Surrogate-model predictions

compound & method & remark & result \\
\hline
Fm-3m GeTe(111) on P-6m2 InSe(0001) & ML-predicted r2SCAN+rVV10 & - & ideal work of separation (W$_{sep}$) 0.33 J m⁻² \\
Fd$\bar{3}$m ZrW$_2$(111) on top of Fm$\bar{3}$m tin telluride (111) & ML-predicted r2SCAN+rVV10 & this method failed a lab check: work of separation & ideal work of separation (W$_{sep}$) 2.7 J m⁻² \\
RuAl(110) on TiSi2(010) (C49 structure) & ML-predicted r2SCAN+rVV10 & this method has passed no lab check, and failed one on pairs that react & separation work 4.09 J m⁻² \\
Fd$\bar{3}$m LuIr$_2$(111) on top of R$\bar{3}$c alumina(01$\bar{1}$2) & ML-predicted r2SCAN+rVV10 & this method failed a lab check: work of separation & ideal work of separation (W$_{sep}$) 1.79 J m⁻² \\
I4/mmm In(110) on Cccm SrGa2Te4(010) & ML-predicted r2SCAN+rVV10 & this method failed a lab check: work of separation & ideal work of separation (W$_{sep}$) 0.45 J m⁻² \\
Fm$\bar{3}$m lithium iodide (110) on top of P4$_1$2$_1$2 silica(100) & ML-predicted r2SCAN+rVV10 & - & ideal work of separation (W$_{sep}$) 1.21 J m⁻² \\
Pnma IrGe(001) on top of I$\bar{4}$2d zinc germanium phosphide (100) & ML-predicted r2SCAN+rVV10 & this method failed a lab check: work of separation & ideal work of separation (W$_{sep}$) 2.27 J m⁻² \\
titanium nitride (001)/niobium pentoxide (100) (B-type pentoxide structure) interface & ML-predicted r2SCAN+rVV10 & this method failed a lab check: a work of adhesion's change between two substrates & separation work 1.58 J m⁻² \\
Ru(0001) on Nb-ended NbB2(0001) (aluminium diboride structure) & ML-predicted r2SCAN+rVV10 & this method has passed no lab check, and failed one on pairs that react & separation work 6.07 J m⁻² \\
Al(111) on TaC(001) (rock salt structure) & ML-predicted r2SCAN+rVV10 & this method has passed no lab check, and failed one on pairs that react & separation work 1.78 J m⁻² \\
Pm$\bar{3}$m ruthenium aluminide (100) on top of P4/mbm Mo$_3$B$_2$(100) & ML-predicted r2SCAN+rVV10 & - & ideal work of separation (W$_{sep}$) 5.72 J m⁻² \\
Pm-3m TbMg(100) on Fm-3m PbTe(100) & ML-predicted r2SCAN+rVV10 & this method failed a lab check: work of separation & ideal work of separation (W$_{sep}$) 2.01 J m⁻² \\
Pm$\bar{3}$n Nb$_3$Au(110) on top of Pm$\bar{3}$m LuPd(110) & ML-predicted r2SCAN+rVV10 & - & ideal work of separation (W$_{sep}$) 3.18 J m⁻² \\
Pm$\bar{3}$m niobium monoxide (100) on top of R$\bar{3}$ Ba$_2$BiSbO$_6$(11$\bar{2}$0) & ML-predicted r2SCAN+rVV10 & this method failed a lab check: work of separation & ideal work of separation (W$_{sep}$) 2.74 J m⁻² \\
P6$_3$/mmc potassium arsenide (10$\bar{1}$0) on top of P$\bar{3}$m1 Ag$_2$BaS$_2$(0001) & ML-predicted r2SCAN+rVV10 & - & ideal work of separation (W$_{sep}$) 0.87 J m⁻² \\
P$\bar{6}$m2 tungsten carbide (11$\bar{2}$0) on top of I4/mmm NbGa$_3$(101) & ML-predicted r2SCAN+rVV10 & - & ideal work of separation (W$_{sep}$) 3.7 J m⁻² \\
C222$_1$ Y$_3$TaO$_7$(010) on top of Pnma Sr$_3$GeO(010) & ML-predicted r2SCAN+rVV10 & - & ideal work of separation (W$_{sep}$) 1.57 J m⁻² \\
P$\bar{6}$m2 niobium nitride (10$\bar{1}$0) on top of I$\bar{4}$ zinc aluminum telluride (100) & ML-predicted r2SCAN+rVV10 & this method failed a lab check: work of separation & ideal work of separation (W$_{sep}$) 0.3 J m⁻² \\
Fm$\bar{3}$m aluminum(100) on top of R$\bar{3}$m RbHoSe$_2$(0001) & ML-predicted r2SCAN+rVV10 & this method failed a lab check: work of separation & ideal work of separation (W$_{sep}$) 0.23 J m⁻² \\
R$\bar{3}$m Ti$_5$Al$_2$C$_3$(0001) on top of Im$\bar{3}$m iron(110) & ML-predicted r2SCAN+rVV10 & - & ideal work of separation (W$_{sep}$) 4.92 J m⁻² \\
R$\bar{3}$m NaInSe$_2$(10$\bar{1}$4) on top of Pnma cesium lead bromide (010) & ML-predicted r2SCAN+rVV10 & - & ideal work of separation (W$_{sep}$) 0.5 J m⁻² \\
Pbam red lead (100) on top of Pmc2$_1$ ScAlN$_2$(110) [wurtzite (10-10)] & ML-predicted r2SCAN+rVV10 & - & ideal work of separation (W$_{sep}$) 1.73 J m⁻² \\
cobalt aluminide (110)/pentatitanium trisilicide (10$\bar{1}$0) (Mn5Si3 structure) interface & ML-predicted r2SCAN+rVV10 & this method has passed no lab check, and failed one on pairs that react & separation work 4.09 J m⁻² \\
Fm$\bar{3}$m neodymium monotelluride (100) on top of Fm$\bar{3}$m tin telluride (100) & ML-predicted r2SCAN+rVV10 & this method failed a lab check: work of separation & ideal work of separation (W$_{sep}$) 0.99 J m⁻² \\